These calculated values have been blurred a little, so none is exact

Formula	Space group	Case	Method	Remark	Result
baddeleyite-type hafnium oxide	-	complex of hafnium-site niobium and oxygen-site sulfur (Nb_Hf–S_O)	approximate HSE06	a level of Nb_Hf–S_O may be missing	binding energy (positive means attraction) for (Nb_Hf–S_O)^3+ formed from Nb_Hf^+ + S_O^2+ -0.13 eV
monoclinic zirconia	-	interstitial sulfur (S_i) diffusion, doubly positive	approximate HSE06	-	migration energy in the (1 0 0) plane 2.36 eV
monoclinic ordered Hf0.5Zr0.5O2	No. 7	complex of oxygen-site fluorine and hafnium-site strontium (F_O–Sr_Hf), ordered alloy phase	approximate HSE06	-	binding energy (positive means attraction) for (F_O–Sr_Hf)^- formed from F_O^+ + Sr_Hf^2- 0.66 eV
rhombohedral lanthanum aluminate	-	aluminum-site magnesium (Mg_Al)	approximate HSE06	-	acceptor ionization energy (0/−) 0.37 eV